Properties predicted by machine learning for known or invented materials (not first-principles results):

Within ML-HSE06, HgSc₂GeP₄ [I4̄2m] is found to have a predicted band-gap energy of 1.46 eV.

BeP2O6 [I-42d] was studied in ML-HSE06, where its predicted band-gap energy equals 8.48 eV.

FrY2F7 [Cmmm] was studied in ML-HSE06, where its predicted band-gap energy equals 8.61 eV.

Within ML-HSE06, Mn(SCN)₂·4H₂O [P2₁/c] is found to have a predicted band-gap energy of 5.11 eV.